A fitted model's guesses for possibly hypothetical materials

Calculations on bilayer Ca3Fe2O5Br2 with ML-r²SCAN+rVV10 (remark: this method failed a lab check) yield a work of separation W_sep of 0.30 J m⁻².
Calculations on bilayer RhTeCl with ML-r²SCAN+rVV10 (remark: this method failed a lab check) yield a work of separation W_sep of 0.29 J m⁻².
With ML-r²SCAN+rVV10, we obtain for bilayer ZrTiS4 (remark: this method failed a lab check) a work of separation W_sep of 0.30 J m⁻².
Calculations on bilayer VO3H with ML-r²SCAN+rVV10 (remark: this method failed a lab check) yield a work of separation W_sep of 0.54 J m⁻².
Calculations on bilayer TaCrTe4 with ML-r²SCAN+rVV10 (remark: this method failed a lab check) yield a work of separation W_sep of 0.35 J m⁻².
Calculations on bilayer ScNi3 with ML-r²SCAN+rVV10 (remark: this method failed a lab check) yield a work of separation W_sep of 0.39 J m⁻².
Calculations on bilayer VNi2Te2 with ML-r²SCAN+rVV10 (remark: this method failed a lab check) yield a work of separation W_sep of 0.38 J m⁻².
With ML-r²SCAN+rVV10, we obtain for bilayer AlPS4 (remark: this method failed a lab check) a work of separation W_sep of 0.20 J m⁻².
Calculations on bilayer PbLu2Te2Se2 with ML-r²SCAN+rVV10 (remark: this method failed a lab check) yield a work of separation W_sep of 0.31 J m⁻².
Calculations on bilayer Ta3SeI7 with ML-r²SCAN+rVV10 (remark: this method failed a lab check) yield a work of separation W_sep of 0.26 J m⁻².
Calculations on bilayer Ta2SiTe4 with ML-r²SCAN+rVV10 (remark: this method failed a lab check) yield a work of separation W_sep of 0.34 J m⁻².
With ML-r²SCAN+rVV10, we obtain for bilayer La2PBr2 (remark: this method failed a lab check) a work of separation W_sep of 0.20 J m⁻².
With ML-r²SCAN+rVV10, we obtain for bilayer CuGe2NH2Cl (remark: this method failed a lab check) a work of separation W_sep of 0.38 J m⁻².
Calculations on bilayer TiOCl2 with ML-r²SCAN+rVV10 (remark: this method failed a lab check) yield a work of separation W_sep of 0.20 J m⁻².
With ML-r²SCAN+rVV10, we obtain for bilayer CaAl2Se4 (remark: this method failed a lab check) a work of separation W_sep of 0.24 J m⁻².
With ML-r²SCAN+rVV10, we obtain for bilayer CaCl2O4 (remark: this method failed a lab check) a work of separation W_sep of 0.31 J m⁻².
Calculations on bilayer CrPS4 with ML-r²SCAN+rVV10 (remark: this method failed a lab check) yield a work of separation W_sep of 0.25 J m⁻².
Calculations on bilayer GaGeS with ML-r²SCAN+rVV10 (remark: this method failed a lab check) yield a work of separation W_sep of 0.25 J m⁻².
Calculations on bilayer Zr2SbSe2 with ML-r²SCAN+rVV10 (remark: this method failed a lab check) yield a work of separation W_sep of 0.37 J m⁻².
Calculations on bilayer MoBi2 with ML-r²SCAN+rVV10 (remark: this method failed a lab check) yield a work of separation W_sep of 0.40 J m⁻².
With ML-r²SCAN+rVV10, we obtain for bilayer CsHg5Cl11 (remark: this method failed a lab check) a work of separation W_sep of 0.38 J m⁻².
With ML-r²SCAN+rVV10, we obtain for bilayer Ta2Ni3Te5 (remark: this method failed a lab check) a work of separation W_sep of 0.35 J m⁻².
With ML-r²SCAN+rVV10, we obtain for bilayer NbOsTe3 (remark: this method failed a lab check) a work of separation W_sep of 0.36 J m⁻².
With ML-r²SCAN+rVV10, we obtain for bilayer Nb3RhS8 (remark: this method failed a lab check) a work of separation W_sep of 0.36 J m⁻².
Calculations on bilayer MgHBr with ML-r²SCAN+rVV10 (remark: this method failed a lab check) yield a work of separation W_sep of 0.22 J m⁻².
With ML-r²SCAN+rVV10, we obtain for bilayer PTeO4(OH) (remark: this method failed a lab check) a work of separation W_sep of 0.36 J m⁻².
Calculations on bilayer BaCNSI(H2O) with ML-r²SCAN+rVV10 (remark: this method failed a lab check) yield a work of separation W_sep of 0.45 J m⁻².
With ML-r²SCAN+rVV10, we obtain for bilayer CuBr2 (remark: this method failed a lab check) a work of separation W_sep of 0.22 J m⁻².
Calculations on bilayer TaNi2S2 with ML-r²SCAN+rVV10 (remark: this method failed a lab check) yield a work of separation W_sep of 0.38 J m⁻².
Calculations on bilayer TaSe2Br2 with ML-r²SCAN+rVV10 (remark: this method failed a lab check) yield a work of separation W_sep of 0.23 J m⁻².
With ML-r²SCAN+rVV10, we obtain for bilayer GePb2O2I2 (remark: this method failed a lab check) a work of separation W_sep of 0.26 J m⁻².
Calculations on bilayer TaS2Se2 with ML-r²SCAN+rVV10 (remark: this method failed a lab check) yield a work of separation W_sep of 0.29 J m⁻².